Calculated results with some random noise added

When interstitial Ru diffusion in ZrO2 (P2_1/c) (monoclinic, +4 charge state, unpaired electrons: 2) is calculated with approximate r2SCAN, the migration barrier (along [1 0 1]) is 2.68 eV.
We ran approximate HSE06 on interstitial P diffusion in MgO (Fm-3m) (rock-salt, -1 charge state) and found that its migration barrier (in all three dimensions) is 1.12 eV.
When interstitial F diffusion in HfSiO4 (I4_1/amd) (zircon-type, -1 charge state) is calculated with approximate r2SCAN, the migration barrier (along [0 0 1]) is 0.25 eV.
When interstitial Fe diffusion in SiC (P6_3mc) (4H, neutral, unpaired electrons: 2) is calculated with approximate r2SCAN, the migration barrier (within the (0 0 1) plane) is 2.52 eV.